## HfO2 (P21/c), interstitial Fe
an ML model of the study of a defect (r2SCAN, against HSE06's band edges) results
remark: further charges may be stable
defect's formation energy in mid-gap, under the growth that favours it: 2.45 eV

## FeMgBO4 (P1, No. 1), substitutional C impurity at the O site (CO)
an ML model of the study of a defect (r2SCAN, against HSE06's band edges) results
remark: further charges may be stable
defect's formation energy in mid-gap, under the growth that favours it: 5.10 eV

## CuAlO2 (copper aluminum dioxide) (P63/mmc, No. 194), substitutional Si impurity at the Al site (SiAl), in the growth that favours it most
ML-r2SCAN with HSE06 band edges results
remark: further charges may be stable
formation energy with Fermi level in mid gap: 2.03 eV

## In3CuP2Te2 (P-4m2, No. 115), substitutional C impurity at the Te site (CTe), in the growth that favours it most
ML-r2SCAN+rVV10 with HSE06 band edges results
remark: further charges may be stable
formation energy with Fermi level in mid gap: 3.59 eV

## Ca8PoS7 (R-3m, No. 166), Po self-interstitial (Po(i)), in the growth that favours it most
ML-r2SCAN with HSE06 band edges results
remark: further charges may be stable
formation energy with Fermi level in mid gap: 4.01 eV

## LiNaKPS4 (I-4, No. 82), K-on-Li antisite (KLi), in the growth that favours it most
ML-r2SCAN+rVV10 with HSE06 band edges results
remark: further charges may be stable
formation energy with Fermi level in mid gap: 0.86 eV

## HfTl2Se3 (P21/m, No. 11), substitutional Si impurity at the Hf site (SiHf), in the growth that favours it most
ML-r2SCAN+rVV10 with HSE06 band edges results
remark: further charges may be stable
formation energy with Fermi level in mid gap: 0.77 eV

## SnHfO4 (Cmmm, No. 65), substitutional Nb impurity at the Hf site (NbHf), in the growth that favours it most
ML-r2SCAN with HSE06 band edges results
remark: further charges may be stable
formation energy with Fermi level in mid gap: -0.12 eV

## Hg2CdTe3 (Cc), interstitial H
an ML model of the study of a defect (r2SCAN+rVV10, against HSE06's band edges) results
remark: further charges may be stable
defect's formation energy in mid-gap, under the growth that favours it: 1.34 eV

## CuBiP2Se6 (R-3, No. 148), vacancy on the Bi sublattice (VBi), in the growth that favours it most
ML-r2SCAN+rVV10 with HSE06 band edges results
remark: further charges may be stable
formation energy with Fermi level in mid gap: 0.64 eV

## PtSe2 (platinum(IV) selenide) (Pnma, No. 62), substitutional F impurity at the Se site (FSe), in the growth that favours it most
ML-r2SCAN with HSE06 band edges results
remark: further charges may be stable
formation energy with Fermi level in mid gap: 1.08 eV

## AlY3O6 (Cmc21, No. 36), substitutional N impurity at the O site (NO)
an ML model of the study of a defect (r2SCAN, against HSE06's band edges) results
remark: further charges may be stable
defect's formation energy in mid-gap, under the growth that favours it: 1.29 eV

## ordered In0.75Al0.25As (P-43m, No. 215), substitutional Bi impurity at the In site (BiIn)
an ML model of the study of a defect (r2SCAN+rVV10, against HSE06's band edges) results
remark: further charges may be stable
defect's formation energy in mid-gap, under the growth that favours it: 1.05 eV

## ZnBa2O3 (C2/c, No. 15), Ag interstitial (Ag(i))
an ML model of the study of a defect (r2SCAN, against HSE06's band edges) results
remark: further charges may be stable
defect's formation energy in mid-gap, under the growth that favours it: 3.22 eV

## Ba3SiS5 (Pnma), F on S's site
an ML model of the study of a defect (r2SCAN+rVV10, against HSE06's band edges) results
remark: further charges may be stable
defect's formation energy in mid-gap, under the growth that favours it: 0.63 eV

## BaZnP2O7 (barium zinc diphosphate) (P-1, No. 2), substitutional Y impurity at the Ba site (YBa), in the growth that favours it most
ML-r2SCAN with HSE06 band edges results
remark: further charges may be stable
formation energy with Fermi level in mid gap: 1.08 eV

## CuSCN (cuprous thiocyanate) (R3m, No. 160), H interstitial (H(i))
an ML model of the study of a defect (r2SCAN, against HSE06's band edges, with one trapped carrier's self-interaction removed) results
remark: further charges may be stable
defect's formation energy in mid-gap, under the growth that favours it: 0.76 eV

## AlScCa3Sb4 (Pnma, No. 62), substitutional Te impurity at the Sb site (TeSb), in the growth that favours it most
ML-r2SCAN with HSE06 band edges results
remark: further charges may be stable
formation energy with Fermi level in mid gap: 0.67 eV

## MoMgBa2O6 (Fm-3m, No. 225), Mo-on-Mg antisite (MoMg), in the growth that favours it most
ML-r2SCAN with HSE06 band edges results
remark: further charges may be stable
formation energy with Fermi level in mid gap: -2.72 eV

## ordered In0.5Ga0.5P (R3m, No. 160), H interstitial (H(i)), in the growth that favours it most
ML-r2SCAN with HSE06 band edges results
remark: further charges may be stable
formation energy with Fermi level in mid gap: 1.69 eV

## WLa6O12 (R-3, No. 148), La self-interstitial (La(i)), in the growth that favours it most
ML-r2SCAN with HSE06 band edges results
remark: further charges may be stable
formation energy with Fermi level in mid gap: 1.22 eV

## BiLuO3 (C2/c, No. 15), substitutional Cl impurity at the O site (ClO), in the growth that favours it most
ML-r2SCAN with HSE06 band edges results
remark: further charges may be stable
formation energy with Fermi level in mid gap: 1.54 eV

## InP (indium monophosphide) (F-43m, No. 216), substitutional Sc impurity at the In site (ScIn)
an ML model of the study of a defect (r2SCAN, against HSE06's band edges) results
remark: further charges may be stable
defect's formation energy in mid-gap, under the growth that favours it: 1.27 eV

## Ag2BeSnS4 (I-4), Fe on Sn's site, in the growth that favours it most
ML-r2SCAN with HSE06 band edges results
remark: further charges may be stable
formation energy with Fermi level in mid gap: 0.66 eV